Approximate values from a learned model for known or invented materials (not calculations)

formula & space group & system & functional & formation energy [eV] \\
\hline
monoclinic NbNaS$_6$ & No. 9 & V$_{S}^{0}$ center, S-rich & ML-r2SCAN+rVV10 & 0.53 \\
trigonal InMn$_8$Ta$_3$ & No. 156 & V$_{Ta}^{0}$ center, Ta-rich & ML-DFT-r2SCAN & 2.98 \\
tetragonal AlZn$_2$CuS$_4$ & No. 121 & V$_{Cu}^{0}$ center, Cu-rich & ML-r2SCAN+rVV10 & 0.91 \\
trigonal Ta$_3$Mg$_2$ & No. 156 & V$_{Mg}^{0}$ center, Mg-rich & ML-DFT-r2SCAN & 1.36 \\
monoclinic SnAlInO$_5$ & No. 14 & V$_{Sn}^{0}$ center, Sn-rich & ML-r2SCAN+rVV10 & 10.92 \\
AlMn2BP2O10 & P21/m & neutral P vacancy, P-rich & ML-r2SCAN+U & 10.31 \\
NdPd3Si2 & No. 74 & neutral Nd vacancy defect (Vac_{Nd}), under neodymium-rich conditions & ML-DFT-r2SCAN & 3.76 \\
tetragonal Sc$_2$Cu$_2$Sr$_3$O$_5$S$_2$ & No. 139 & V$_{O}^{0}$ center, O-rich & ML-DFT-r2SCAN & 6.16 \\
monoclinic ordered SrHf$_{0.2}$Ti$_{0.8}$O$_3$ & No. 8 & V$_{O}^{0}$ center, O-rich & ML-r2SCAN+U & 5.12 \\
cubic SnRu$_4$Mg & No. 216 & V$_{Sn}^{0}$ center, Sn-rich & ML-DFT-r2SCAN & 2.66 \\
tetragonal ZnPtMg$_2$Ba & No. 107 & V$_{Mg}^{0}$ center, Mg-rich & ML-DFT-r2SCAN & 1.19 \\
trigonal TbCaNaBr$_6$ & No. 163 & V$_{Na}^{0}$ center, Na-rich & ML-r2SCAN+rVV10 & 5.17 \\
orthorhombic Ga$_5$Au$_3$Na$_2$ & No. 36 & V$_{Na}^{0}$ center, Na-rich & ML-DFT-r2SCAN & 1.26 \\
RbNbSBr4 & C2 & neutral Br vacancy, Br-rich & ML-DFT-r2SCAN & 2.13 \\
orthorhombic GaCo$_2$Gd$_2$C & No. 71 & V$_{C}^{0}$ center, C-rich & ML-DFT-r2SCAN & 1.51 \\
åkermanite-type CoSr$_2$Si$_2$O$_7$ & - & V$_{O}^{0}$ center, O-rich & ML-r2SCAN+U & 5.78 \\